Estimated by a model fitted to DFT

estimated HSE06 gives an O interstitial beside substitutional Zn on the Ge sublattice in diamond-cubic Ge [Fd-3m] a binding energy in the neutral charge state of 0.21 eV.

ML-estimated HSE06 gives a nearest-neighbor pair of N substituting for O and substitutional As on the O sublattice in bixbyite In2O3 a pair binding energy at total charge +4 of 2.62 eV.

estimated HSE06 gives a single Zn atom replacing Mo adjacent to a single N atom replacing S in 2H-MoS2 a binding energy of the -3 complex of -0.72 eV.

ML-HSE06 predicts that Be at a site normally held by Sn in the first coordination shell of As at a site normally held by O in rutile SnO2 has a fixed-charge binding energy for As_O(+1) + Be_Sn(-2) → As_O–Be_Sn(-1) of 2.31 eV.

estimated HSE06 gives P at a site normally held by O in the first coordination shell of Sr substituting for Hf in HfO2 [Pca21] a fixed-charge binding energy (q = -3) of -0.35 eV.

ML-HSE06 predicts that Hf occupying one Al site next to the Na-on-Al substitution in theta-Al2O3 [C2/m] has a binding energy when E_F lies at the conduction band's bottom of -0.39 eV.

surrogate HSE06 gives the As_N-Y_Al complex in wurtzite AlN a charge-neutral pair binding energy of -0.19 eV.

estimated HSE06 gives the N_i defect directly beside an interstitial H atom in diamond a binding energy with the Fermi level at mid-gap of 3.65 eV.

ML-predicted HSE06 gives Al substituting for Cu paired with Hf substituting for Cu in cuprite (Cu2O) a binding energy (attraction positive) for Al_Cu(0) + Hf_Cu(+1) → Al_Cu–Hf_Cu(+1) of 0.28 eV.

ML-estimated HSE06 predicts that Zn on Si's site next to interstitial F in alpha-quartz SiO2 [P3221] has a binding energy (positive if they attract) (Zn_Si(-2) + F_i(-1) → Zn_Si–F_i(-3)) of -1.37 eV.

surrogate HSE06 gives the Si_As-O_i pair in CuAu-I ordered InGaAs2 [P-4m2] (an ordered alloy) a Fermi-level-dependent binding energy at mid-gap of 0.33 eV.

estimated HSE06 gives a complex of a V_Si vacancy and interstitial Fe in silicon a neutral binding energy of 2.13 eV.

ML-estimated HSE06 predicts that a complex of Sr occupying one In site and the Hf-on-In substitution at nearest-neighbour separation in zinc-blende InP has a binding energy (positive if they attract) (Fermi level at the valence band's top) of 0.23 eV.

estimated HSE06 gives Ba on Al's site next to La on Al's site in rhombohedral LaAlO3 a fixed-charge binding energy for Ba_Al(+1) + La_Al(0) → Ba_Al–La_Al(+1) of 0.37 eV.

ML-predicted HSE06 predicts that interstitial K next to interstitial Zn in InGaZnO4 [P2/m] (an ordered alloy) has a binding energy (Fermi level at the conduction band's bottom) of 0.25 eV.

estimated HSE06 gives As on C's site next to B on Si's site in 4H-SiC [P63mc] a binding energy, neutral complex from neutral partners of 4.42 eV.

ML-predicted HSE06 predicts that the nearest-neighbour pair of Ta at a site normally held by Ga and the Sn-on-Ga substitution in β-Ga2O3 has a binding energy of the neutral pair of 0.04 eV.

surrogate HSE06 predicts that the La_Mg-Li_Mg complex in rock-salt MgO has a binding energy for all-neutral constituents of 6.75 eV.

estimated HSE06 predicts that a complex of Ge occupying one B site and substitutional W on the B site at nearest-neighbour separation in hexagonal BN has a complex binding energy, Ge_B(+1) + W_B(+1) → Ge_B–W_B(+2) of -0.41 eV.

surrogate HSE06 predicts that F at a site normally held by N and a single C interstitial side by side in wurtzite GaN [P63mc] has a binding energy (positive if they attract) (F_N(+2) + C_i(+2) → F_N–C_i(+4)) of -1.94 eV.

surrogate HSE06 gives the Sn_Zr-Sr_Zr pair in monoclinic ZrO2 [P21/c] an association energy for Sn_Zr(-2) + Sr_Zr(-2) → Sn_Zr–Sr_Zr(-4) of -0.51 eV.

ML-estimated HSE06 predicts that substitutional Sr on the Ge site in the first coordination shell of Li at an interstitial site in rutile GeO2 has a complex binding energy with E_F at the valence band's top of -0.02 eV.

ML-predicted HSE06 gives one Cu atom in an interstitial position adjacent to a single Sb vacancy in zinc-blende GaSb a binding energy evaluated at mid-gap of 1.02 eV.

surrogate HSE06 gives a single Mg atom replacing Hf and substitutional Ti on the Zr site side by side in HfZrO4 [Pc] (an ordered alloy) a fixed-charge binding energy for Mg_Hf(-2) + Ti_Zr(0) → Mg_Hf–Ti_Zr(-2) of 0.2 eV.